Estimated by a model fitted to DFT

Compound, Theory, Remark, W_sep [J m⁻²]
rock salt-structured HfC (001)/V (110) interface, ML-predicted r2SCAN+rVV10, "this method has passed no lab check, and failed one on pairs that react", 3.84
P213 CoSi(111) on R-3m Ca2Pt3O8(0001), ML-predicted r2SCAN+rVV10, this method failed a lab check: work of separation, 1.94
Pbcn W2C (101)/Fd-3m Bi2Ru2O7 (111) junction, ML-predicted r2SCAN+rVV10, -, 3.63
Cmcm CaAg(111) on Pm-3m FeCo(110), ML-predicted r2SCAN+rVV10, -, 2.42